Machine-learning estimates for possibly hypothetical materials.

Task: estimate the ML-r2SCAN+rVV10 result for melt-quenched amorphous silicon phosphorus germanium oxide (P/(Si+P+Ge) = 0.19, Ge/(Si+P+Ge) = 0.11) (remark: a learned potential made the glass).
Answer: Young's modulus E 61 GPa

Q: What does ML-r2SCAN give for La2CrPt5 in C2?
A: The plasma frequency is 2.18 eV.

Q: What does ML-r2SCAN give for Zn4FeAgRhAu5 in I4mm?
A: The ΔEf is -0.17 eV per atom.

Task: estimate the ML-r2SCAN result for KVF6 in R-3.
Answer: conduction-band effective mass 23.6 m0

Task: estimate the ML-r2SCAN+rVV10 result for Ge13H16N2O in I4cm.
Answer: estimated Eg 2.03 eV

Task: estimate the ML-r2SCAN result for Pt3CTe in P-3m1.
Answer: G 25.4 GPa

Task: estimate the ML-r2SCAN result for K3AsOS3 in Cmc2_1 (absolute temperature 300 K).
Answer: lattice thermal conductivity κ_pure of isotopically pure material 0.63 W/(m·K)

Q: What does ML-r2SCAN give for Ag2CdGeTe4 in I-42m (absolute temperature 300 K)?
A: The lattice thermal conductivity κ_pure of isotopically pure material is 0.97 W/(m·K).

Task: estimate the ML-r2SCAN+rVV10 result for Na2YSbTe4 in P2/m.
Answer: estimated Eg 1.39 eV

Q: What does ML-r2SCAN give for BeAg6BiAu5 in P-4?
A: The ΔEf is 0.01 eV per atom.

Task: estimate the ML-r2SCAN+rVV10 result for NbN(10-11) (P-6m2) grown on AlF3(10-14) (R-3c) (remark: this method failed a lab check).
Answer: ideal work of separation (W_sep) 1.56 J/m2

Task: estimate the ML-r2SCAN result for NbZn7SbO12 in C2/c (at 300 K).
Answer: lattice thermal conductivity κ_pure of isotopically pure material 4.2 W/(m·K)